Surrogate-model predictions

[surrogate r2SCAN+rVV10] hexagonal BaNiO3 (10-10) grown on cubic Ba2MgWO6 (111): interfacial work of separation = 1.62 J m⁻²
[surrogate r2SCAN+rVV10] P4/mmm FePd(001) on Fm-3m Pd(111): interfacial work of separation = 4.51 J m⁻²
[surrogate r2SCAN+rVV10] Pnma LaYO3(110) on I-42d MgGeP2(100): interfacial work of separation = 1.58 J m⁻²
[surrogate r2SCAN+rVV10] C15 YPt2 (110) grown on cubic TiIr3 (110): interfacial work of separation = 4.67 J m⁻²